Formula  Space group  Case  Theory  Adsorption energy of H by HSE06 [eV]
HgCoS2  R3m  (11-20) surface  an ML model of the study of adsorption in HSE06 (starting from r2SCAN's structures)  0.14